Formula & Space group & Functional & 400–700 nm absorption cross section per volume of a sphere in water in the small-particle limit [μm²/μm³] \\
\hline
Zn$_2$ZrSc$_2$ & Immm & ML-r2SCAN & 20.2 \\
Ti2MoAl3 & Cmmm & ML-r2SCAN & 14.3 \\